Rough figures, taken from calculations and perturbed at random

| Formula | System | Method | Remark | (−3/−4) transition level below the conduction band [eV] |
|---|---|---|---|---|
| m-hafnium dioxide | vacancy–Si defect pair ($\mathrm{Va_{Hf}}$–$\mathrm{Si_{Hf}}$) | approximate HSE06 | Si_Hf–v_Hf(-4) may not be converged; Si_Hf–v_Hf can rearrange into a lower defect | 3.61 |